Learned estimates of DFT results for materials that may not exist (not calculations)

With ML-DD-RSH-CAM, we obtain for substitutional Mg on the Lu site in LuTaO4 in #13 (remark: further charges may be stable) a (0/-1) thermodynamic transition level above the valence band edge of 1.53 eV.